Every entry in this file is a machine-learned estimate of what the listed functional would return, not a calculated or measured result. Some random noise has been added.

The value we adopt for the estimated HSE06 binding energy (separated minus paired, all defects neutral) of AlN (P63mc) with Bi at a site normally held by N sitting right next to As at a site normally held by Al is 1.0 eV.
For a system consisting of the Zn_i defect held at a vacancy with three S on neighbouring lattice sites in germanium (remark: all defects neutral), the estimated HSE06 binding energy of the added interstitial is about 2.60 eV.
The estimated HSE06 data give the pair binding energy (neutral charge states, negative if unbound) for the first-neighbour pair formed by one Sc atom adsorbed on the sheet and Te on the S sublattice in monolayer WS2 as about 1.2 eV.
The table lists the estimated HSE06 defect-pair binding energy (all species neutral, positive for attraction) for the first-neighbour pair formed by the Ca_Si substitutional defect and an extra Co atom between lattice sites in SiGe, ordered as zinc blende (the real alloy is random) as about 1.8 eV.
At the estimated r2SCAN+rVV10 level, the relaxed work of separation (impurity left on the energetically preferred surface) for the Sn(100)/tetragonal zirconia-type ZrO2(001) interface after the addition of 0.94 ML of F (remark: this method failed a lab check: a work of adhesion's change between two substrates) is 1.38 J/m².
Within the estimated r2SCAN approximation, the relaxed work of separation for the Pt(001)/wolframite-type InTaO4(010) interface after the addition of 1.3e15 atoms/cm² of Cl (remark: not checked against measurements) takes the value 0.1 J/m².
